Within ML-DFT (r2SCAN), Hf3SbOs4W2 (space group Fm-3m) is found to have a formation energy of -0.24 eV/atom.

crystalline ZrAlN2 on amorphous HfO2 was studied in ML-DFT (r2SCAN) (remark: a learned potential made the glass), where its unrelaxed work of separation equals 2.99 J/m².